A machine-learned model estimated all of the following values to approximate the stated functional; they are not calculations or measurements. Some random noise has been added.

Density functional theory with ML-predicted r2SCAN+rVV10 puts the relaxed work of adhesion for a film of In (101) on LiF (110) with 3.7 Si atoms per square nanometre at the interface (remark: this method failed a lab check: a work of adhesion's change between two substrates) at 0.3 J m-2.
For Ta-terminated tungsten carbide-structured TaN (0001) covered first with an amount of N equivalent to 0.17 ML and then with Cr (110) (remark: not checked against measurements), ML-predicted r2SCAN meta-GGA gives the relaxed work of separation (impurity left on the energetically preferred surface) as 5.57 J m-2.
For the work of adhesion (energy per area to part the interface into relaxed surfaces, leaving the impurity where the energy is lower) for TiB (101) covered first with 2.9e14 Ti atoms per square centimetre and then with Ta (110) (remark: this method has passed no lab check, and failed one on pairs that react), the ML-predicted r2SCAN+rVV10 value is 4.6 J m-2.
ML-predicted r2SCAN meta-GGA puts the relaxed work of separation (impurity left on the energetically preferred surface) for the interface between Au (111) and MoN-terminated MoN (11-20) containing 4.5 Cl atoms per square nanometre (remark: not checked against measurements) at 0.1 J m-2.
According to ML-predicted r2SCAN meta-GGA, the relaxed work of separation (cost per unit area of detaching the film, with the impurity on the more favourable face) for a layer of Au (001) on a substrate of baddeleyite-structured HfO2 (111) with an amount of H equivalent to 0.58 ML sandwiched between them (remark: not checked against measurements) equals 0.01 J m-2.
System: the Bi (0001)/MoSi2 (101) boundary decorated with C impurities at 4.6e14 cm⁻² (remark: this method has passed no lab check, and failed one on pairs that react); functional: ML-predicted r2SCAN+rVV10; relaxed work of separation (impurity left on the energetically preferred surface): 0.74 J m-2.
At the ML-predicted r2SCAN+rVV10 level, the relaxed separation work for SnO2 (101) covered first with an amount of Mn equivalent to 3/4 ML and then with Cu (111) (remark: this method failed a lab check: a work of adhesion's change between two substrates) is 3.4 J m-2.
For YOF (0001) coated with Ta (110), with N at an areal density of 8.1 nm^-2 at the boundary (remark: this method failed a lab check: a work of adhesion's change between two substrates), the ML-predicted r2SCAN+rVV10 relaxed work of separation (impurity left on the energetically preferred surface) is 0.4 J m-2.
System: a film of Mo (110) on KCl (001) with Cl impurities at 4.6e14 cm⁻² at the interface (remark: not checked against measurements); functional: ML-predicted r2SCAN meta-GGA; relaxed separation work: 0.08 J m-2.
At the ML-predicted r2SCAN meta-GGA level, the work of separation (relaxed separated slabs minus the joined interface, per unit area, with the impurity on its preferred side) for Ir (111) in contact with V-terminated VB2 (0001) across an interface containing 5.6 atoms of C per square nanometre (remark: not checked against measurements) is 4.4 J m-2.
ML-predicted r2SCAN meta-GGA | Cu (111)/RhSi (001) with S impurities at 1.3e15 cm⁻² between film and substrate (remark: not checked against measurements) | relaxed work of adhesion | 1.0 J m-2
Based on ML-predicted r2SCAN meta-GGA, the film-substrate work of separation (including relaxation, with the impurity remaining on the surface where it is more stable) for the Rh (111)/MgF2 (101) stack with Cl impurities at 8.9e14 cm⁻² between the layers (remark: not checked against measurements) is estimated at 0.1 J m-2.
For a system consisting of a film of Pt (001) on ZnO (10-10) with 8.4 atoms of C per square nanometre at the interface (remark: this method failed a lab check: a work of adhesion's change between two substrates), the ML-predicted r2SCAN+rVV10 work of adhesion (energy per area to part the interface into relaxed surfaces, leaving the impurity where the energy is lower) is about 1.6 J m-2.
At the ML-predicted r2SCAN meta-GGA level, the work of separation (relaxed separated slabs minus the joined interface, per unit area, with the impurity on its preferred side) for the Sn (100)/ZrN (110) boundary decorated with Cl at a dose of 7.3e14 cm^-2 (remark: not checked against measurements) is 0.02 J m-2.
The short answer is that the ML-predicted r2SCAN+rVV10 relaxed work of separation (cost per unit area of detaching the film, with the impurity on the more favourable face) for the Cr (110)/WB (112) boundary decorated with an amount of Cr equivalent to 0.42 ML (remark: this method has passed no lab check, and failed one on pairs that react) is about 3.7 J m-2.
What does ML-predicted r2SCAN meta-GGA give for the work of separation after relaxation of the Cr (110)-on-rock salt-structured TaN (110) interface carrying 1.3e15 H atoms per square centimetre (remark: not checked against measurements)? 2.9 J m-2.
